Estimates for ideal, clean interfaces

| Crystal | Functional | Remark | Work of separation [J/m²] |
|---|---|---|---|
| P-4m2 CdZnTe2(112) [zincblende (110)] on P42/mnm GeO2(110) | estimated r²SCAN+rVV10 | - | 0.78 |
| P-3m1 SiTe2(01-11) on C2/c BiO2(100) | estimated r²SCAN+rVV10 | this method failed a lab check: work of separation | 0.21 |
| ZrIr3(100) covered by Cu(110) | estimated r²SCAN+rVV10 | - | 4.05 |
| Ir(111) covered by Pt6Si5(001) | estimated r²SCAN+rVV10 | - | 4.75 |
| CdCN2(01-12) covered by Pd7Se2(001) | estimated r²SCAN+rVV10 | this method failed a lab check: work of separation | 0.84 |
| Hf5Al3N(10-10) covered by Ta5Si3(110) | estimated r²SCAN+rVV10 | - | 3.77 |
| cubic LaAlO3(110) covered by YSi(111) | estimated r²SCAN+rVV10 | this method failed a lab check: work of separation | 1.54 |
| PtS(101) covered by B6P(10-11) | estimated r²SCAN+rVV10 | - | 2.05 |
| BaZnO2(10-10) covered by TaB2(10-11) | estimated r²SCAN+rVV10 | this method failed a lab check: work of separation | 1.72 |
| SrCN2(01-12) covered by GaP(110) | estimated r²SCAN+rVV10 | - | 1.05 |
| Zr2Si(211) covered by TbHg(110) | estimated r²SCAN+rVV10 | - | 2.52 |
| RbGeI3(100) covered by Fe3Si(100) | estimated r²SCAN+rVV10 | this method failed a lab check: work of separation | 1.28 |